Estimated by a model fitted to DFT

1. hexagonal Dy (0001)/cubic SrTl (111) stack: surrogate r2SCAN+rVV10 work of separation W_sep 1.73 J/m²
2. Fm-3m Ag(111) on Pca21 ZrO2(110): surrogate r2SCAN+rVV10 (remark: this method failed a lab check: work of separation) work of separation W_sep 0.95 J/m²
3. hexagonal C (0001)/tetragonal In (001) stack: surrogate r2SCAN+rVV10 work of separation W_sep 0.28 J/m²
4. MnP-type NiGe (011) with a Tl (0001) overlayer: surrogate r2SCAN+rVV10 (remark: this method has passed no lab check, and failed one on pairs that react) work of separation W_sep 1.36 J/m²
5. cubic TaIr3 (111)/rhombohedral KPrTe2 (0001) stack: surrogate r2SCAN+rVV10 (remark: this method failed a lab check: work of separation) work of separation W_sep 0.56 J/m²
6. tetragonal CuAu (001)/orthorhombic K2PtS2 (001) stack: surrogate r2SCAN+rVV10 (remark: this method failed a lab check: work of separation) work of separation W_sep 0.46 J/m²
7. Pm-3m YB6(111) on Pna21 MgGeN2(010): surrogate r2SCAN+rVV10 (remark: this method failed a lab check: work of separation) work of separation W_sep 2.12 J/m²
8. cubic Sc3InN (100)/orthorhombic YGe3 (010) stack: surrogate r2SCAN+rVV10 work of separation W_sep 2.77 J/m²
9. tetragonal Mo5Si3 (110)/tetragonal Cu2HgSiTe4 (110) stack: surrogate r2SCAN+rVV10 (remark: this method failed a lab check: work of separation) work of separation W_sep 2.41 J/m²
10. tetragonal Mo5Ge3 (101)/orthorhombic RuAl2 (001) stack: surrogate r2SCAN+rVV10 (remark: this method failed a lab check: work of separation) work of separation W_sep 3.13 J/m²
11. trigonal SiTe2 (0001)/cubic Cs2TeBr6 (111) stack: surrogate r2SCAN+rVV10 (remark: this method failed a lab check: work of separation) work of separation W_sep 0.22 J/m²
12. orthorhombic SrSn (010)/tetragonal CuBS2 (110) stack: surrogate r2SCAN+rVV10 (remark: this method failed a lab check: work of separation) work of separation W_sep 0.76 J/m²
13. tetragonal W2B (001)/tetragonal BaTe2 (101) stack: surrogate r2SCAN+rVV10 (remark: this method failed a lab check: work of separation) work of separation W_sep 2.61 J/m²
14. cubic NdHg (111)/cubic HoHg (111) stack: surrogate r2SCAN+rVV10 work of separation W_sep 2.58 J/m²
15. orthorhombic Ca2GeO4 (100)/hexagonal BeO (10-10) stack: surrogate r2SCAN+rVV10 work of separation W_sep 0.83 J/m²
16. cubic YSb (100)/rhombohedral Fe2O3 (0001) stack: surrogate r2SCAN+rVV10 (remark: this method failed a lab check: work of separation) work of separation W_sep 2.07 J/m²
17. cubic SrMg (100)/orthorhombic AlTaO4 (010) stack: surrogate r2SCAN+rVV10 (remark: this method failed a lab check: work of separation) work of separation W_sep 1.25 J/m²
18. trigonal SiO2 (01-11)/cubic KF (100) stack: surrogate r2SCAN+rVV10 work of separation W_sep 0.41 J/m²
19. hexagonal MoC (10-10)/cubic Pt (100) stack: surrogate r2SCAN+rVV10 work of separation W_sep 5.64 J/m²
20. orthorhombic DyCl3 (010)/cubic K2Te (110) stack: surrogate r2SCAN+rVV10 work of separation W_sep 0.32 J/m²
21. tetragonal Ta4N5 (001)/cubic SrTe (100) stack: surrogate r2SCAN+rVV10 (remark: this method failed a lab check: work of separation) work of separation W_sep 1.04 J/m²
22. cubic PrMg (111)/tetragonal In (101) stack: surrogate r2SCAN+rVV10 work of separation W_sep 2.07 J/m²
23. rhombohedral PtCoO2 (01-12)/cubic SmRh (110) stack: surrogate r2SCAN+rVV10 work of separation W_sep 3.08 J/m²
24. cubic HoTl (100)/cubic ScS (100) stack: surrogate r2SCAN+rVV10 work of separation W_sep 1.86 J/m²
25. tetragonal WB (112)/cubic TbN (100) stack: surrogate r2SCAN+rVV10 (remark: this method failed a lab check: work of separation) work of separation W_sep 2.34 J/m²
26. MnP-type NiGe (210) with a Li (110) overlayer: surrogate r2SCAN+rVV10 (remark: this method has passed no lab check, and failed one on pairs that react) work of separation W_sep 2.11 J/m²
27. tetragonal CoPt (100)/cubic SrTl (111) stack: surrogate r2SCAN+rVV10 work of separation W_sep 2.73 J/m²
28. hexagonal YCu5 (10-10)/cubic NiAl (110) stack: surrogate r2SCAN+rVV10 work of separation W_sep 2.84 J/m²
29. cubic ZrB12 (110)/cubic YH2 (110) stack: surrogate r2SCAN+rVV10 work of separation W_sep 3.3 J/m²
30. cubic ScNi2 (111)/rhombohedral HgIn (10-14) stack: surrogate r2SCAN+rVV10 work of separation W_sep 2.46 J/m²
31. cubic Ni3Ge (100)/cubic YP (100) stack: surrogate r2SCAN+rVV10 work of separation W_sep 3.11 J/m²
32. cubic TiN (100)/tetragonal TbPO4 (110) stack: surrogate r2SCAN+rVV10 (remark: this method failed a lab check: work of separation) work of separation W_sep 0.99 J/m²